These calculated values have been blurred a little, so none is exact.

For a system consisting of the B-Na pair (B(Si)–Naᵢ) in diamond cubic elemental silicon, the approximate HSE binding energy (positive if they attract) (between neutral defects) is 1.55 eV.
For the binding energy (positive if they attract) (between neutral defects) for the Cl-N pair (Cl(C)–N(C)) in 4H-carborundum (P6₃mc, #186), the approximate HSE value is 1.3 eV.
Evaluating the binding energy (positive if they attract) (between neutral defects) for the B-O pair (B(Si)–Oᵢ) in beta-trisilicon tetranitride (remark: B_Si–O_i(0) can rearrange into a lower defect; B_Si–O_i can rearrange into a lower defect) with approximate HSE gives about 1.1 eV.
In the case of the H-H pair (Hᵢ–Hᵢ) in alpha-quartz germanium(IV) oxide, the binding energy (positive if they attract) (between neutral defects) from approximate HSE is about 2.86 eV.
Evaluating the binding energy (positive if they attract) (between neutral defects) for the F-Sr pair (F(O)–Sr(Hf)) in monoclinic hafnium(IV) oxide (P2₁/c, #14) (remark: the host may rearrange around Sr_Hf(0)) with approximate HSE gives 5.02 eV.
With exchange and correlation described by approximate HSE, the binding energy (positive if they attract) (between neutral defects) for the B-C pair (B(Ga)–C(As)) in zinc blende gallium monoarsenide is -0.12 eV.
Property: binding energy (positive if they attract) (between neutral defects); system: the Ca-H pair (Ca(Al)–Hᵢ) in 2H-aluminium nitride; approximate HSE value: 4.42 eV.
Entry for the F-vacancy pair (F(O)–Vac(Si)) in disilicon dinitride oxide (Cmc2₁, #36) (remark: the host may rearrange around F_O–v_Si(0); the host may rearrange around F_O(0); v_Si can rearrange into a lower defect): approximate HSE binding energy (positive if they attract) (between neutral defects) = about 5.1 eV.
Entry for Si on Y's site next to Zr on Y's site in cubic Y2O3 (Ia-3): approximate HSE binding energy (positive if they attract) (between neutral defects) = about 1.56 eV.
Turning to Al on Si's site next to interstitial H in beta-Si3N4 (P63/m), the approximate HSE binding energy (positive if they attract) (between neutral defects) amounts to about 4.1 eV.
Approximate HSE puts the binding energy (positive if they attract) (between neutral defects) for Sn on Ga's site next to a vacancy of Ga in zinc-blende GaAs (F-43m) (remark: Sn_Ga–v_Ga can rearrange into a lower defect; v_Ga can rearrange into a lower defect) at 1.35 eV.
For P on Te's site next to a vacancy of Te in ZnTe (F-43m) (remark: P_Te–v_Te can rearrange into a lower defect; v_Te can rearrange into a lower defect), the approximate HSE binding energy (positive if they attract) (between neutral defects) is about 0.6 eV.
This section concerns the Al-vacancy pair (Al(Y)–Vac(O)) in cubic yttrium sesquioxide, whose binding energy (positive if they attract) (between neutral defects) in approximate HSE is 0.3 eV.
For the N-H pair (N(S)–Hᵢ) in tungstenite (tungsten(IV) sulfide) (P6₃/mmc, #194), the binding energy (positive if they attract) (between neutral defects) at the approximate HSE level of theory is about 3.6 eV.
In the approximate HSE description of the Al-Hf pair (Al(Ga)–Hf(In)) in indium gallium zinc oxide (P2/m, #10, an ordered alloy), the binding energy (positive if they attract) (between neutral defects) is about -0.41 eV.
Note on the Ge-S pair (Ge(Al)–S(N)) in wurtzite aluminium nitride (P6₃mc, #186): binding energy (positive if they attract) (between neutral defects) with approximate HSE is 2.8 eV.
Note that the approximate HSE binding energy (positive if they attract) (between neutral defects) for the Al-Al pair (Al(Y)–Al(Y)) in cubic yttrium sesquioxide is 0.1 eV.
If approximate HSE is used for the N-S pair (N(Ge)–S(Ge)) in diamond-cubic germanium, the resulting binding energy (positive if they attract) (between neutral defects) is 1.7 eV.
